formula & symmetry & method & estimated energy band gap [eV] \\
\hline
SCBO & P-1, triclinic & ML-hybrid DFT (HSE06) & 3.9 \\